Machine-learning estimates for real and hypothetical materials (not calculations):

Formula & Symmetry & System & Method & Remark & Result \\
\hline
caesium germanium bromide (CsGeBr$_{3}$) & #160 & (01-15)-oriented surface & ML-r2SCAN+rVV10 & - & E$_{surf}$ 0.20 J m⁻² \\
Sr$_{2}$Ag$_{2}$S$_{3}$ & #12 & - & ML-r2SCAN+rVV10 & - & effective mass of holes 0.87 m0 \\
amorphous Si$_{29.9}$Al$_{2.7}$B$_{1.4}$O$_{66}$ & - & - & ML-DFT-r2SCAN & a learned potential made the glass & static relative permittivity ε$_{r}$ 3.91 \\
Mg$_{4}$Pd$_{6}$O$_{4}$N$_{5}$ & #65 & (010)-oriented surface & ML-DFT-r2SCAN & - & vacuum work function 4.72 eV \\
RbErO$_{2}$(10-14) on AlF$_{3}$(11-20) & - & - & ML-r2SCAN+rVV10 with HSE06 band edges & 4f levels left out & valence band offset ΔE$_{v}$ (positive if lower in AlF$_{3}$) 5.61 eV \\
Ca$_{8}$Ga$_{8}$O$_{19}$ & #8 & - & ML-DFT-r2SCAN & - & electron effective mass m* 0.58 m0 \\
Ti2Pd6Sb & C2/m & (111) surface & ML-DFT-r2SCAN & - & vacuum work function 4.36 eV \\
C$_{49}$-TiSi$_{2}$ deposited on c-BN(001) & - & - & ML-r2SCAN with HSE06 band edges & this method failed a lab check & n-type SBH 3.12 eV \\